Surrogate-model predictions for real and hypothetical materials (not simulated directly)

We ran ML-DFT-r2SCAN on the (110) surface of CrRh4CuAl2 (space group P4/mmm) and found that its work function φ is 4.67 eV. We ran ML-DFT-HSE06 on Na2TiF5 (space group Pmmm) and found that its estimated band-gap energy is 3.34 eV. When cubic ScAuSn(100) on trigonal PtS2(0001), coincidence cell 2 is calculated with ML-r2SCAN+rVV10 (remark: this method failed a lab check), the work of separation W_sep is 0.94 J/m^2. When monolayer GaTe on Pd(111) is calculated with ML-r2SCAN+rVV10, the unrelaxed work of adhesion is 1.44 J/m^2. When the strontium magnesium copper antimonide Sr3Mg2Cu2Sb4 (space group P-3m1) is calculated with ML-DFT-r2SCAN, the high-frequency relative permittivity is 10.5. When the Cs-Rb-K-Bi compound CsRb4KBi2 (space group P-6m2) is calculated with ML-r2SCAN+rVV10, the estimated band-gap energy is 0.10 eV. When interstitial H in Al2MoO6 (space group P42/mnm) is calculated with ML-r2SCAN with HSE06 band edges (remark: further charges may be stable), the (+/0) thermodynamic transition level above the valence band edge is 1.84 eV. We ran ML-r2SCAN+rVV10 on the cesium americium bromide Cs2AmBr4 (space group I4/mmm) and found that its hole effective mass is 5.6 m₀.